Neural-network predictions for known or invented materials (not first-principles results):

- Be₂GeO₄ (P2₁/c): ML-HSE electronic permittivity 2.9
- MgSnInZn (F-43m): ML-r²SCAN plasma frequency 8.7 eV
- CoVAlN (P-6m2): ML-r²SCAN plasma frequency 2.4 eV
- amorphous TeScTiOx (Te:Sc:Ti = 57:29:14): ML-r2SCAN with HSE06's shift (remark: a learned potential made the glass; this method failed a lab check) predicted Tauc gap 3.7 eV
- InCl2 (Pnna): ML-r2SCAN and r2SCAN+rVV10 static dielectric constant 15
- Ca₅Y (Cmmm): ML-r²SCAN plasma frequency 2.5 eV
- Tl(0001) on NaTaO3(001) (orthorhombic perovskite structure): ML-r2SCAN+rVV10 with HSE06 band edges electron barrier 0.1 eV
- CuZn(110) in contact with W-terminated W₂B(001): ML-r2SCAN+rVV10 (remark: this method failed a lab check) work of separation 4.1 J/m²